- hexagonal Pb2Al5Hf2N6 (space group P6_3/mmc), (0001) slab: ML-DFT-r2SCAN work function 3.96 eV
- rhombohedral BaCaN (space group R-3m), (01-18) slab: ML-r²SCAN+rVV10 work function 2.36 eV
- trigonal Zr3Te4C5 (space group P-3m1), (01-13) slab: ML-DFT-r2SCAN work function 4.49 eV
- tetragonal TiMnC (space group P4/mmm), (001) slab: ML-DFT-r2SCAN work function 4.03 eV
- hexagonal Mn2SiC (space group P6_3/mmc), (10-12) slab: ML-DFT-PBEsol work function 4.41 eV
- rhombohedral Y2Os3Pt (space group R-3m), (01-18) slab: ML-DFT-r2SCAN work function 3.87 eV
- tetragonal Sr2Gd7Al21Ga3Cu7 (space group I-4m2), (110) slab: ML-r²SCAN+rVV10 work function 3.87 eV
- orthorhombic Ho2Mg (space group Cmcm), (010) slab: ML-r²SCAN+rVV10 work function 3.44 eV
- Mg3MnN4 (space group Pmn21), (010) surface: ML-r²SCAN+rVV10 work function 3.60 eV
- monoclinic Y12SiP2PtS8 (space group C2), (001) slab: ML-DFT-r2SCAN work function 3.16 eV
- tetragonal Mg2Rh2Zn (space group P4/mbm), (211) slab: ML-DFT-r2SCAN work function 4.03 eV
- SrPtZn2 (space group R-3m), (10-14) surface: ML-DFT-r2SCAN work function 3.20 eV